formula & symmetry & method & refractive index extrapolated to infinite wavelength \\
\hline
tetragonal N1 P3 Sr5 & I4/mcm, no. 140 & ML-r²SCAN+rVV10 shifted to the HSE06 gap & 2.66 \\
RaTi(AsS4)2 & C2/c & ML-r²SCAN shifted to the HSE06 gap & 2.59 \\
monoclinic C7H13CuCl3NTi & P21, no. 4 & ML-r²SCAN+rVV10 shifted to the HSE06 gap & 1.84 \\
AgBiW2O8 & Fmm2 & ML-r²SCAN shifted to the HSE06 gap & 2.28 \\
rhombohedral Al1 Be2 F8 Rb1 & R-3m, no. 166 & ML-r²SCAN shifted to the HSE06 gap & 1.370 \\
monoclinic Cr1 Np1 O6 & C2, no. 5 & ML-r²SCAN+rVV10 shifted to the HSE06 gap & 2.10 \\
triclinic Ni1 O4 Sc1 Tl1 & P-1, no. 2 & ML-r²SCAN+U shifted to the HSE06 gap & 2.21 \\
trigonal barium phosphide & P-3m1, no. 164 & ML-r²SCAN+rVV10 shifted to the HSE06 gap & 2.85 \\
tetragonal Ca1 Ce2 Se4 & I-42d, no. 122 & ML-r²SCAN+rVV10 shifted to the HSE06 gap & 2.53 \\
tetragonal cadmium thiogallate & P-42m, no. 111 & ML-r²SCAN+rVV10 shifted to the HSE06 gap & 2.31 \\
monoclinic Cd2 Cl4 Ge6 H16 N2 & P21/c, no. 14 & ML-r²SCAN+rVV10 shifted to the HSE06 gap & 1.91 \\
monoclinic As4 Cl1 Na1 O6 & P21, no. 4 & ML-r²SCAN+rVV10 shifted to the HSE06 gap & 1.90 \\
monoclinic Al1 F2 H1 & C2/c, no. 15 & ML-r²SCAN shifted to the HSE06 gap & 1.462 \\
CaZnO2 & P21/c & ML-r²SCAN shifted to the HSE06 gap & 1.85 \\
monoclinic F6 Ga1 K2 Na1 & P21/c, no. 14 & ML-r²SCAN+rVV10 shifted to the HSE06 gap & 1.408 \\
orthorhombic Gd1 Lu1 N2 O8 & Pmmm, no. 47 & ML-r²SCAN+rVV10 shifted to the HSE06 gap & 1.80 \\
triclinic Fe1 I6 & P-1, no. 2 & ML-r²SCAN+U+rVV10 shifted to the HSE06 gap & 3.08 \\
cubic Br6 Cs1 K2 Mo1 & Fm-3m, no. 225 & ML-r²SCAN+U+rVV10 shifted to the HSE06 gap & 1.79 \\
monoclinic Cl12 Ga2 I6 Ra4 Si1 & C2/m, no. 12 & ML-r²SCAN+rVV10 shifted to the HSE06 gap & 1.86 \\
orthorhombic Ba3 F5 I1 & Cmmm, no. 65 & ML-r²SCAN+rVV10 shifted to the HSE06 gap & 1.67 \\
triclinic Co2 Cs1 Fe1 Ga1 O6 & P-1, no. 2 & ML-r²SCAN+U shifted to the HSE06 gap & 1.92 \\
monoclinic Bi1 Li2 Ni2 O6 & P21, no. 4 & ML-r²SCAN+U shifted to the HSE06 gap & 2.36 \\
trigonal K2 O1 Se4 & P-3m1, no. 164 & ML-r²SCAN+rVV10 shifted to the HSE06 gap & 2.25 \\
monoclinic Hg1 O8 Os1 Te2 & C2/m, no. 12 & ML-r²SCAN+rVV10 shifted to the HSE06 gap & 2.45 \\
GdPSe2O2 & P-1 & ML-r²SCAN+rVV10 shifted to the HSE06 gap & 2.24 \\
hexagonal barium nickelate & P63/mmc, no. 194 & ML-r²SCAN+U shifted to the HSE06 gap & 2.31 \\
monoclinic Ce1 Cs2 La2 S6 & C2/m, no. 12 & ML-r²SCAN+rVV10 shifted to the HSE06 gap & 2.12 \\
Pb12H8S2O9P2VZn2 & P-1 & ML-r²SCAN+rVV10 shifted to the HSE06 gap & 2.49 \\
monoclinic Br1 Cs2 O2 Y1 & P21/c, no. 14 & ML-r²SCAN+rVV10 shifted to the HSE06 gap & 1.75 \\
tetragonal Cu1 O6 Po1 Ra2 & I4/mmm, no. 139 & ML-r²SCAN shifted to the HSE06 gap & 2.64 \\
rhombohedral Al4 As4 Cd1 S1 & R3m, no. 160 & ML-r²SCAN shifted to the HSE06 gap & 2.73 \\
tetragonal Ag1 Cl1 O1 Pb1 & P4/nmm, no. 129 & ML-r²SCAN+rVV10 shifted to the HSE06 gap & 2.25 \\